Estimated by a model fitted to DFT

wurtzite AlN, calcium–molybdenum defect pair (Ca_Al–Mo_Al) / estimated hybrid DFT (HSE06) (remark: shallow levels aren't counted) / transition level above valence band (0/-1) 3.88 eV
ferroelectric orthorhombic HfO₂, carbon–potassium defect pair (C_O–K_Hf) / ML-estimated hybrid DFT (HSE06) / binding energy (positive if they attract) (Fermi level at the host's own trapped hole's level) 0.76 eV
cubic diamond (C), silver–sulfur defect pair (Ag_C–S_C) / surrogate hybrid DFT (HSE06) / binding energy (positive if they attract) (Ag_C(-1) + S_C(+1) → Ag_C–S_C(0)) 5.05 eV
O2 Si1 (P3₂21, #154), interstitial hydrogen (Hᵢ) diffusion, α-quartz, q = +1 / estimated hybrid DFT (HSE06) / migration barrier 0.47 eV
monoclinic ZrO₂, beryllium–silicon defect pair (Be_Zr–Si_O) / surrogate hybrid DFT (HSE06) (remark: shallow levels aren't counted) / transition level above valence band (-2/-3) 4.01 eV
bixbyite In2O3 (Ia-3), Ca on In's site next to Cl on O's site / ML-predicted hybrid DFT (HSE06) / binding energy (positive if they attract) (Ca_In(0) + Cl_O(+1) → Ca_In–Cl_O(+1)) 0.32 eV
α-quartz GeO₂ (P3₁21, #152), sulfur–vacancy defect pair (S_O–V_Ge) / ML-estimated hybrid DFT (HSE06) / binding energy (positive if they attract) (S_O(+2) + v_Ge(0) → S_O–v_Ge(+2)) 7.48 eV
N4 Si3 (P6₃/m, #176), interstitial carbon (Cᵢ) diffusion, β-phase, q = +2 / estimated DFT (r2SCAN) / migration barrier 1.01 eV
cubic Y2O3 (Ia-3), S on O's site next to interstitial F / estimated hybrid DFT (HSE06) / binding energy (positive if they attract) (Fermi level at mid-gap) 0.41 eV
MoS2 (P63/mmc), Si migration by the interstitial mechanism, bulk 2H, charge -2 / ML-estimated DFT (r2SCAN) / migration barrier 1.17 eV
zinc blende SiGe, silver–gallium defect pair (Ag_Si–Ga_Si), an ordered alloy / ML-estimated hybrid DFT (HSE06) (remark: shallow levels aren't counted) / transition level above valence band (-2/-3) 1.07 eV
monoclinic Ga₂O₃, beryllium–nickel defect pair (Beᵢ–Niᵢ) / ML-hybrid DFT (HSE06) / binding energy (positive if they attract) (Be_i(+2) + Ni_i(+2) → Be_i–Ni_i(+4)) -1.27 eV
hafnon (HfSiO₄), gallium–sulfur defect pair (Ga_Si–S_O) / surrogate hybrid DFT (HSE06) (remark: shallow levels aren't counted) / transition level above valence band (+1/-1) 2.28 eV
2H-WS₂, carbon–carbon defect pair (C_S–C_S) / surrogate hybrid DFT (HSE06) / binding energy (positive if they attract) (C_S(-1) + C_S(-1) → C_S–C_S(-2)) 0.2 eV
cubic GaAs, copper–titanium defect pair (Cu_Ga–Ti_Ga) / surrogate hybrid DFT (HSE06) (remark: shallow levels aren't counted) / transition level above valence band (-1/-2) 1.24 eV
diamond-cubic Ge (Fd3̄m, #227), bismuth–manganese defect pair (Bi_Ge–Mnᵢ) / ML-hybrid DFT (HSE06) / binding energy (positive if they attract) (between neutral defects) 0.25 eV
tetragonal SrTiO₃, aluminum–tin defect pair (Al_Ti–Sn_Sr) / surrogate hybrid DFT (HSE06) / binding energy (positive if they attract) (between neutral defects) 2.18 eV
cuprite Cu₂O, zirconium–nitrogen defect pair (Zr_Cu–Nᵢ) / ML-predicted hybrid DFT (HSE06) / binding energy (positive if they attract) (Fermi level at the conduction band's bottom) 1.04 eV
Si2N2O (Cmc21), Sn on Si's site next to Ti on Si's site / estimated hybrid DFT (HSE06) / binding energy (positive if they attract) (Sn_Si(0) + Ti_Si(-1) → Sn_Si–Ti_Si(-1)) 0.18 eV
cubic Sc₂O₃, manganese–nitrogen defect pair (Mn_Sc–N_O) / estimated hybrid DFT (HSE06) / binding energy (positive if they attract) (Fermi level at the conduction band's bottom) -0.46 eV
zinc blende ZnS (F4̄3m, #216), arsenic–silicon defect pair (As_S–Si_S) / ML-predicted hybrid DFT (HSE06) / binding energy (positive if they attract) (between neutral defects) 0.91 eV
sapphire (Al₂O₃), strontium–titanium defect pair (Sr_Al–Ti_Al) / ML-predicted hybrid DFT (HSE06) / binding energy (positive if they attract) (Sr_Al(-1) + Ti_Al(+1) → Sr_Al–Ti_Al(0)) 0.8 eV
zinc blende ZnSe (F4̄3m, #216), titanium–zinc defect pair (Ti_Zn–Znᵢ) / ML-predicted hybrid DFT (HSE06) (remark: shallow levels aren't counted) / transition level below conduction band (+4/+3) 2.29 eV
4H-SiC (P6₃mc, #186), iodine–nitrogen defect pair (I_C–N_C) / surrogate hybrid DFT (HSE06) / binding energy (positive if they attract) (between neutral defects) 1.12 eV
hexagonal La2O3 (P-3m1), As on O's site next to interstitial Cu / ML-hybrid DFT (HSE06) (remark: shallow levels aren't counted) / transition level above valence band (+4/+2) 1.98 eV
Hf1 O4 Zr1 (Pc, #7), interstitial tantalum (Taᵢ) diffusion, ordered ferroelectric, q = 0 / ML-DFT (r2SCAN) / migration barrier 1.93 eV
zinc blende InP, gallium–oxygen defect pair (Ga_P–O_P) / ML-hybrid DFT (HSE06) / binding energy (positive if they attract) (between neutral defects) 1.02 eV
sphalerite ZnTe, gallium–manganese defect pair (Ga_Zn–Mnᵢ) / ML-predicted hybrid DFT (HSE06) (remark: shallow levels aren't counted) / transition level below conduction band (+1/0) 0.51 eV
diamond cubic Si (Fd-3m), interstitial N next to interstitial Si / ML-predicted hybrid DFT (HSE06) / binding energy (positive if they attract) (N_i(0) + Si_i(+1) → N_i–Si_i(+1)) 3.5 eV
wurtzite GaN, lutetium–nitrogen defect pair (Lu_Ga–Nᵢ) / ML-hybrid DFT (HSE06) (remark: shallow levels aren't counted) / transition level above valence band (0/-1) 2.42 eV
O2 Ti1 (I4₁/amd, #141), vacancy-assisted diffusion of substitutional zinc on titanium sites, anatase, q = -6 / ML-predicted DFT (r2SCAN) / migration barrier 2.06 eV
zircon (ZrSiO₄), molybdenum–chromium defect pair (Mo_Zr–Crᵢ) / estimated hybrid DFT (HSE06) / binding energy (positive if they attract) (Mo_Zr(-1) + Cr_i(0) → Mo_Zr–Cr_i(-1)) 1.34 eV